{"compound": "Co2SiNi2SbO10", "space_group": "P-1", "method": "ML-r2SCAN+U", "estimated band gap [eV]": 0.41}
{"compound": "Ba3Ag3Au", "space_group": "C2/m", "method": "ML-r2SCAN meta-GGA", "estimated band gap [eV]": 0.00}
{"compound": "CsNa2Au2AgAs2", "space_group": "C2/m", "method": "ML-r2SCAN meta-GGA", "estimated band gap [eV]": 0.74}
{"compound": "ScMgAl2", "space_group": "P4/mmm", "method": "ML-r2SCAN meta-GGA", "estimated band gap [eV]": 0.00}
{"compound": "Fe3Co8B4Pd9", "space_group": "P6/mmm", "method": "ML-r2SCAN meta-GGA", "estimated band gap [eV]": 0.00}
{"compound": "Ba4RuO6", "space_group": "R-3c", "method": "ML-r2SCAN meta-GGA", "estimated band gap [eV]": 0.43}
{"compound": "MgRu4Ag11", "space_group": "P2/m", "method": "ML-r2SCAN meta-GGA", "estimated band gap [eV]": 0.00}
{"compound": "Mn2AlOs2Pt10", "space_group": "Pnma", "method": "ML-r2SCAN meta-GGA", "estimated band gap [eV]": 0.00}